Machine-learned estimates follow: all values approximate what the named method would give, and none is a calculation or measurement. Some random noise has been added.

The surrogate HSE06 functional places the pairing energy (neutral pair from neutral constituents, > 0 is attractive) for the C-Ag pair ($\mathrm{C_{Zr}}$–$\mathrm{Ag_{i}}$) in monoclinic ZrO$_{2}$ at 1.8 eV.
With surrogate r2SCAN, the bulk-to-interface segregation energy for the Sn/Si(110) interface with chromium at an interstitial site (remark: an idealized interface) is about -1.7 eV.
Q: What is the surrogate HSE06 complex binding energy (> 0 is attractive) for neutral defects for the Fe-F pair (Fe_Ge–Fᵢ) in zinc-blende SiGe (chemically ordered alloy)? A: 1.1 eV.
Based on surrogate HSE06, the interstitial trapping energy for an interstitial vanadium atom attached to a cluster of four Be substituted next to a vacancy in diamond cubic Si (remark: all defects neutral) is estimated at about 2.5 eV.
